Calculated results with some random noise added

When Ni interstitial migration in bixbyite Y2O3 (Ia-3) (net charge 0) is calculated with approximate HSE06, the energy barrier for three-dimensional migration is 1.59 eV.

We ran approximate HSE06 on B on Ge's site next to Bi on Ge's site in diamond-cubic Ge (Fd-3m) and found that its pair binding energy (EF at the VBM, energy cost of separating the pair) is 0.61 eV.

When P substituting for Si paired with Cl substituting for C in 4H-SiC is calculated with approximate HSE06, the pair binding energy (Cl_C′ + P_Si• ⇌ (Cl_C-P_Si)×, energy cost of separating the pair) is 1.83 eV.

We ran approximate r2SCAN on V_N-mediated As_N diffusion in β-Si3N4 (P63/m) (singly positive) and found that its [0 0 1] migration barrier is 5.22 eV.

We ran approximate HSE06 on Cu substituting for Ga paired with Be substituting for Ga in cubic GaAs and found that its (−2/−3) CTL above the VBM is 0.41 eV.

We ran approximate HSE06 on B on N's site next to C on N's site in h-BN (P63/mmc) and found that its pair binding energy (B_N′ + C_N′ ⇌ (B_N-C_N)′′, energy cost of separating the pair) is -0.83 eV.

We ran approximate HSE06 on N on O's site next to N on O's site in monoclinic HfO2 (P21/c) and found that its (+4/+3) CTL above the VBM is 1.54 eV.

We ran approximate HSE06 on a Ga vacancy paired with N substituting for P in zinc-blende GaP (remark: N_P–v_Ga can rearrange into a lower defect) and found that its (−2/−3) CTL below the CBM is 1.36 eV.

We ran approximate HSE06 on Sc substituting for Al paired with Ca substituting for Al in wurtzite AlN and found that its pair binding energy (neutral defects, energy cost of separating the pair) is 0.15 eV.

When Y on Zr's site next to Y on Zr's site in monoclinic ZrO2 (P21/c) is calculated with approximate HSE06 (remark: the host may rearrange around Y_Zr–Y_Zr(+1)), the (+1/0) CTL below the CBM is 4.53 eV.

When Mn on Ga's site next to interstitial N in wurtzite GaN (P63mc) is calculated with approximate HSE06, the pair binding energy (Mn_Ga× + N_i• ⇌ (Mn_Ga-N_i)•, energy cost of separating the pair) is 1.41 eV.

When Ga substituting for Hf in ordered Hf0.5Zr0.5O2 (Pc) (ordered alloy) is calculated with approximate HSE06, the (0/−1) CTL above the VBM is 0.78 eV.

We ran approximate HSE06 on Ti substituting for Hf paired with Al substituting for Si in HfSiO4 (I41/amd) and found that its pair binding energy (neutral defects, energy cost of separating the pair) is 0.51 eV.

We ran approximate HSE06 on Ti substituting for Al paired with Ga substituting for Al in α-Al2O3 and found that its (0/−1) CTL above the VBM is 6.59 eV.

We ran approximate HSE06 on Sn on Si's site next to Te on Si's site in diamond cubic Si (Fd-3m) and found that its pair binding energy (Sn_Si× + Te_Si× ⇌ (Sn_Si-Te_Si)×, energy cost of separating the pair) is 0.45 eV.

When an O vacancy paired with N substituting for O in InGaZnO4 (P2/m) (ordered alloy) is calculated with approximate HSE06, the (+1/−1) CTL below the CBM is 0.12 eV.